Formula & Space group & Case & Method & Remark & Result \\
\hline
amorphous Al$_{0.77}$B$_{0.17}$Ge$_{0.06}$O$_{1.53}$ & - & - & ML-r²SCAN & a learned potential made the glass & static dielectric constant ε$_{0}$ 7.8 \\
trigonal Ga$_{4}$AgSn & P3m1 & - & ML-r²SCAN & - & bulk elastic modulus 59 GPa \\
amorphous Si$_{0.85}$Ca$_{0.15}$O$_{x}$N$_{y}$ (N/(N+O) = 0.25) & - & - & ML-r2SCAN with HSE06's shift & a learned potential made the glass; this method failed a lab check & predicted E$_{g}$ (Tauc) 5.64 eV \\
orthorhombic Mg$_{20}$Ga$_{19}$As$_{18}$P$_{3}$S$_{20}$ & Pmn2$_{1}$ & - & ML-r2SCANh & - & predicted band gap 1.69 eV \\
rhombohedral Ca$_{6}$BiFe(BO$_{3}$)$_{6}$ & R-3 & - & ML-r2SCAN+U and HSE06 & - & high-frequency dielectric constant 3.29 \\
film of La$_{3}$Zr on a-Al$_{2}$O$_{3}$, with 7 O/nm² at the interface & - & - & ML-r²SCAN & a learned potential made the glass; this method failed a lab check & effective metal work function 3.14 eV \\
RhPb$_{2}$ deposited on 6H-SiC(000-1) & - & - & ML-r2SCAN with HSE06 band edges & this method failed a lab check & electron injection barrier 1.18 eV \\
4H-SiC channel with an a-Ho$_{0.8}$Hf$_{0.2}$O$_{1.6}$ dielectric & - & - & ML-r2SCAN with hybrid band edges & a learned potential made the glass; this method failed a lab check; 4f levels left out & conduction band offset (CBO, Ho$_{0.8}$Hf$_{0.2}$O$_{1.6}$ minus 4H-SiC) 0.07 eV \\
orthorhombic CaFe$_{6}$Co$_{3}$Au$_{3}$ & Pmmm & - & ML-HSE & - & predicted band gap 0.00 eV \\
NaLa(SO4)2·H2O & P3121 & H vacancy & ML-HSE & further charges may be stable & (0/−) acceptor level above the valence band 2.07 eV \\
Pd(001) on C(111) (diamond structure) & - & - & ML-r2SCAN+rVV10 with HSE06 band edges & - & electron injection barrier 3.92 eV \\
K3Sc3H3N2ClO3 & P-1 & - & ML-r2SCAN+rVV10 & - & electron effective mass m* 2.07 m₀ \\